monoclinic TiS3 (001)/anti-Ruddlesden-Popper Ca4P2O (001) heterojunction by ML-r2SCAN+rVV10 with HSE06 band edges → valence offset (film less substrate) -0.4 eV
orthorhombic Ta3N5 (110)/orthorhombic Ca3SiO (110) heterojunction by ML-r2SCAN+rVV10 with HSE06 band edges → valence offset (film less substrate) -2.4 eV